Neural-network predictions

ClNb3O7 (space group Cmmm) | ML-r2SCAN meta-GGA | electron effective mass m*: 0.6 mₑ